| formula | space group | method | E_form [eV atom⁻¹] |
|---|---|---|---|
| RhNiTa₄ | I422, no. 97 | ML-r²SCAN | -0.29 |
| ScSb₁₅Br₄₈ | Cm, no. 8 | ML-HSE06+D3 | -0.70 |
| Sn₅Rb₂As₆ | I4̄3m, no. 217 | ML-r2SCAN+rVV10 | -0.26 |
| In₈Ba₂Rb | Imma, no. 74 | ML-r²SCAN | -0.41 |
| PtCdBi | F-43m | ML-r²SCAN | -0.29 |
| AuAg₂Ce₃Na₅S₁₀ | R3̄m, no. 166 | ML-r2SCAN+rVV10 | -1.44 |
| Mn₃O₅Te | P1̄, no. 2 | ML-r2SCAN+rVV10 | -1.74 |
| Al₂SnI₆ | P3̄1m, no. 162 | ML-r2SCAN+rVV10 | -0.63 |
| Sr8La4Zr3Si16W | Amm2 | ML-r²SCAN | -0.62 |
| InNaCs₂Sb₂ | Ibam, no. 72 | ML-r2SCAN+rVV10 | -0.64 |
| ScCuAsS | Pmn2₁, no. 31 | ML-HSE06 | -1.07 |
| NiIn₂ZnTi₂Y₁₀ | I4/mcm, no. 140 | ML-r²SCAN | -0.24 |
| CuInSiIr₂S | C222₁, no. 20 | ML-r2SCANh | -0.44 |
| ZnZr₁₄Ba₂As₄ | I4mm, no. 107 | ML-r²SCAN | -0.58 |
| LaAc15Te8O48 | P1 | ML-r2SCAN+rVV10 | -2.75 |
| NbGaTe₆Pd₁₂ | Pmma, no. 51 | ML-r2SCAN+rVV10 | -0.37 |